Surrogate-model predictions for possibly hypothetical materials (not calculations)

Q: What does ML-r²SCAN give for the Cu(Y) alloy at 700 K?
A: The segregation free energy at grain boundaries (ΔF_seg) is -1.42 eV.

Task: estimate the ML-r2SCAN+rVV10 result for the (010) face of As1 Cu3 Te3 in P21/c, No. 14 (from the bulk band edges).
Answer: ionization energy 4.76 eV

Task: estimate the ML-r²SCAN result for a neutral calcium vacancy (V_{Ca}) in Ca1 Hf1 La2 P4 in P2/m, No. 10 (Ca-rich).
Answer: defect formation energy 5.23 eV

Task: estimate the ML-HSE06 result for Cs3Pu3SbSe8 in R-3m.
Answer: estimated bandgap 0.00 eV

Q: What does ML-r2SCAN+rVV10 give for Au5 Cs6 Pt1 Sb3 Sn1 in Pm, No. 6?
A: The heat of formation is -0.48 eV atom⁻¹.

Task: estimate the ML-r2SCAN+rVV10 result for the Sb_Ba + Ba_Sb antisite pair in Ba2 Sb1 in I4/mmm, No. 139 (charge: 0).
Answer: energy cost of swapping two nearby atoms 3.73 eV

Q: What does ML-r²SCAN give for Ca1 O6 Te1 Tl2 in R3, No. 146?
A: The low-frequency dielectric constant is 20.4.

Q: What does ML-r²SCAN give for B4 Be4 Ni3 O21 Sn4 in Pmn21, No. 31 (remark: without LO-TO splitting)?
A: The top zone-centre optical mode is 1222 cm^-1.

Task: estimate the ML-r²SCAN result for the (100) face of Cu2 Sn1 Tb2 in P4/mbm, No. 127.
Answer: electron work function 3.26 eV

Q: What does ML-r²SCAN give for the amorphous SiO2–Zr3Cu interface (remark: a learned potential made the glass)?
A: The work of adhesion Wad for rigid separation is 2.68 J m⁻².

Task: estimate the ML-r2SCAN+rVV10 result for the (001) face of K1 Te3 Tm1 Zn1 in Cmcm, No. 63 (from the bulk band edges) (remark: 4f levels left out).
Answer: ionization energy 4.88 eV

Q: What does ML-r²SCAN give for Al4 Ga3 O12 Sr1 in R32, No. 155?
A: The bulk elastic modulus is 207 GPa.

Q: What does ML-r2SCAN+U give for Fe4 H4 O12 Sn3 Zr1 in P-4m2, No. 115?
A: The bulk elastic modulus is 123 GPa.

Q: What does ML-HSE06 give for Ga1 Se2 Te1 Y4 in P2/m, No. 10?
A: The estimated bandgap is 0.00 eV.

Q: What does ML-DD-RSH-CAM give for an oxygen vacancy (V_{O}) in B2 Ba1 La2 O7 in R32, No. 155 (remark: further charges may be stable)?
A: The (0/-1) acceptor level above the valence band is 6.70 eV.

Task: estimate the ML-r²SCAN result for Cr2AlC on ZnSe(001).
Answer: specific interface energy γi 1.16 J m⁻²